Machine-learning estimates

ML-r2SCAN+rVV10 run on trigonal Ni2InSe3 in P-3m1, #164 finished: estimated energy gap = 0.00 eV
an ML model of the study of adsorption in HSE06+D4 (starting from r2SCAN+rVV10's structures) run on CoS in Pa-3, (111) surface finished: HSE06-D4 adsorption energy of CO = -1.46 eV